Estimates, from a fitted model

Columns: ML-estimated polycrystalline Young's modulus [GPa]; ML-estimated linear thermal expansion coefficient [10⁻⁶/K]; ML-estimated thermal conductivity [W/mK]
W3FeRb3O9, 139 12 2.74
Ni0.79Pd0.21, 197 13 122
Cu5In8, 79 20 72
Sc0.25Ti0.75, 109 9 15.4
Ti0.8V0.2C, 471 8 31.6
TiPtO4, 237 5.2 12.3
R-3m BeCN2, 111 11 19.0
Y7C2NCl12, 54 16 1.39
P21/c Sn3K4Te9, 19.4 26 0.59
La2.8Tm2.2Ge4, 97 12 1.16
Ga2SrSm2O7, 206 10 2.81
Si1.9Sn0.1N2O, 219 2.5 19.9
Pt2La2O7, 179 7.8 5.3
Ca3Ge1.9Si0.1As4, 77 14 2.10
GaCdC4O4, 32.6 9 3.72
Ti0.86W0.14C, 489 7.7 29.7
LuSm3O6, 164 9 3.83
Hf0.7Zr0.3C0.97, 428 7.1 33.0
Mn6Pr, 120 18 3.25
Ti0.15Ta0.85C, 530 7.1 38.8
Zr0.75Ta0.25C, 460 7.4 33.2
Fe7Se6, 57 19 2.80
Ce3.36Sn0.64, 44.4 11 1.91
HfZr0.98Er0.02TaNbC4, 468 7.5 20.6